These calculated values have been blurred a little, so none is exact

B4 ZnO, nearest-neighbour pair of Ga occupying one Zn site and one F atom in place of a host O atom by approximate HSE06 => pair binding energy for a Fermi level at mid-gap -0.61 eV
cubic GaAs, one B atom in place of a host Ga atom in the first coordination shell of a single Ga vacancy by approximate HSE06 (remark: B_Ga–v_Ga can rearrange into a lower defect; v_Ga can rearrange into a lower defect) => binding energy, neutral complex from neutral partners 0.17 eV
bixbyite In2O3, vacancy of O next to interstitial H by approximate HSE06 => binding energy (positive if they attract) (v_O(+2) + H_i(+1) → v_O–H_i(+3)) -0.51 eV
monoclinic Ga2O3, Zn-on-Ga substitution directly beside a single Fe atom replacing Ga by approximate HSE06 => transition level for +1/0 relative to the VBM 0.11 eV
4H-SiC (P63mc), vanadium (V, which isn't a vacancy) on Si's site next to a vacancy of Si by approximate HSE06 (remark: vanadium_Si–v_Si(+1) can rearrange into a lower defect; vanadium_Si–v_Si can rearrange into a lower defect; v_Si can rearrange into a lower defect) => association energy (positive means attraction) for Fermi energy at the valence band edge -0.34 eV
monoclinic HfO2, nearest-neighbor pair of interstitial fluorine and a C_O substitution by approximate HSE06 (remark: C_O–F_i can rearrange into a lower defect; F_i can rearrange into a lower defect) => binding energy (positive if they attract) (C_O(+1) + F_i(-1) → C_O–F_i(0)) 2.15 eV
alpha-Al2O3, complex of N on the O sublattice and a single Al vacancy at nearest-neighbour separation by approximate HSE06 (remark: N_O–v_Al can rearrange into a lower defect; the host may rearrange around v_Al(+1); v_Al can rearrange into a lower defect) => association energy for N_O(+3) + v_Al(+1) → N_O–v_Al(+4) 6.09 eV
Si-I, Zn replacing a Si atom beside a Sn atom occupying a Si site by approximate HSE06 => binding energy for Sn_Si(0) + Zn_Si(0) → Sn_Si–Zn_Si(0) 0.2 eV